Estimated by a model fitted to DFT

Task: estimate the estimated HSE06 result for C on O's site next to Na on Hf's site in monoclinic HfO2 in P21/c (remark: shallow levels aren't counted).
Answer: ε(+1/0) − E_V 3.35 eV

Q: What does ML-HSE06 give for Zn substituting for C directly beside N occupying one C site in 3C-SiC in F-43m (remark: shallow levels aren't counted)?
A: The +2/+1 level, VBM-referenced is 0.19 eV.